Properties predicted by machine learning for materials that may not exist (not calculations):

Calculations on C2/m SrBi2O4(100) on R-3m NiBr2(0001) with ML-r²SCAN+rVV10 with HSE06 band edges yield a valence band discontinuity ΔE_v (positive if higher in SrBi2O4) of 1.45 eV.
Calculations on N7H12F2O (space group P-1, #2) with ML-r²SCAN+rVV10 yield an effective mass (holes) of 12.7 m0.
With ML-DFT (r2SCAN), we obtain for TaCuPt4 (space group Cmmm) a bulk modulus of 253 GPa.
With ML-r²SCAN+rVV10, we obtain for Li3Cr6Ag3SnS15 (space group Pm, #6) a bulk modulus of 69 GPa.
Calculations on an amorphous SiO2–HfO2 dielectric stack incorporating a layer of P–Sr–O with cation fractions of 50% P and 50% Sr with ML-DFT (r2SCAN) (remark: a learned potential made the glass; this method failed a lab check; the HfO2 is largely crystalline) yield a threshold voltage shift of -0.692 V.
Calculations on Cs2Ga9SbAs8P2 (space group F-43m) with ML-DFT (r2SCAN) yield an average linear thermal expansivity at T = 300 K of 9.8 ppm/K.
With ML-DFT (r2SCAN), we obtain for PbAl2(SeO3)4 (space group P1, #1) a formation energy per atom of -1.56 eV/atom.
With ML-r²SCAN+U, we obtain for InWO4 (space group Cmmm, #65) an effective mass (holes) of 2.55 m0.
With ML-DFT (r2SCAN), we obtain for Ca2ErPaP4 (space group P2/m, #10) (remark: 4f levels left out) a predicted energy gap of 0.47 eV.
With ML-DFT (r2SCAN), we obtain for Pt2GaSe5F (space group C2/m, #12) a high-frequency dielectric constant ε_∞ (r2SCAN) of 11.2.
With ML-DFT (r2SCAN), we obtain for PrAl2N3(010) (space group Cmc2_1, #36) a surface energy σ of 1.62 J/m².
With ML-r²SCAN+rVV10, we obtain for a-Hf0.91Mg0.09Ox (remark: a learned potential made the glass) an energy of formation of -3.68 eV/atom.
Calculations on K2AgSb (space group Cmcm, #63) with ML-DFT (r2SCAN) (remark: without LO-TO splitting) yield a highest-frequency Γ mode without LO–TO splitting of 191 cm^-1.
With ML-DD-r²SCANH, we obtain for Al2Si7C7N2 (space group P3m1, #156) a predicted energy gap of 2.55 eV.
With ML-r²SCAN+rVV10 with HSE06 band edges, we obtain for P-6m2 GaSe(0001) deposited on Imma Zn2SnO4(001) [spinel (100)] a valence band discontinuity ΔE_v (positive if higher in GaSe) of 0.82 eV.
With ML-r²SCAN+rVV10, we obtain for amorphous Si46Ge6Se48 (remark: a learned potential made the glass) an energy of formation of -0.20 eV/atom.